Estimates, from a fitted model

ML-estimated unit-cell parameter a [Å]:
P4/mmm HgBa<sub>1.9</sub>Sr<sub>0.1</sub>CaCu<sub>2</sub>O<sub>6.22</sub> = 3.907
Al-Sn-Er compound Al<sub>0.9</sub>Sn<sub>0.1</sub>Er (Fm-3m) = 9.48
ordered Hf<sub>0.7</sub>Zr<sub>0.3</sub> (Im-3m) = 3.697
lanthanum tungsten oxide La<sub>6</sub>WO<sub>12</sub> (R-3) = 10.41
Sc-Nb-Fe compound Sc<sub>0.79</sub>Nb<sub>0.21</sub>Fe<sub>2</sub> (P6<sub>3</sub>/mmc) = 5.224
I4/mmm LiMn2Ge1.6P0.4 = 4.529
I4/mmm Ge2Pt2Tb = 4.284
P3 CaGe<sub>4</sub>O<sub>9</sub> = 9.59